Surrogate-model predictions

Within ML-HSE06, the nearest-neighbour pair of Ga substituting for P and Hf on the In sublattice in zinc-blende InP (remark: shallow levels aren't counted) is found to have a transition level above valence band (+1/0) of 0.51 eV.
Na on the Ge site paired with a missing O atom in quartz-type GeO2 was studied in ML-predicted HSE06 (remark: shallow levels aren't counted), where its -1/-2 thermodynamic level below the CBM equals 1.56 eV.
Al on Ti's site next to Y on Ti's site in rutile TiO2 (space group P42/mnm) was studied in ML-predicted HSE06, where its binding energy (positive if they attract) (Al_Ti(-1) + Y_Ti(+1) → Al_Ti–Y_Ti(0)) equals 0.74 eV.
Within ML-predicted r2SCAN, interstitial Ti, q = 0 in Si2N2O (space group Cmc21) (orthorhombic) is found to have a diffusion barrier of 0.74 eV.